Estimates, from a fitted model

# ML-estimated forbidden gap [eV]; ML-estimated zero-frequency dielectric constant; ML-estimated point of fusion [K]; ML-estimated room-temperature thermal conductivity [W/(cm K)]
La₂Co₀.₉₉Fe₀.₀₁TiO₆ | 1.47 28 2098 0.0251
Ti₃Nd₂Ag₂O₁₀ | 3.00 52 1640 0.0147
Ag₂Cs₂GeSe₄ | 2.25 9 1011 0.00351
CsScS2 | 3.18 13 1730 0.0178
Si0.9C0.1 | 0.92 12 1530 0.310
AgGaSTe | 1.88 10 1053 0.0090
Cd₀.₈₂Cu₀.₁₈S | 1.81 10 1432 0.0320
CsHf₀.₁₅W₁.₈₅O₆ [Fd3̄m] | 3.16 26 1429 0.0179